Task: estimate the ML-r²SCAN result for Y3MnGaS7 [P63, hexagonal].
Answer: high-frequency edge of the phonon DOS 405 cm^-1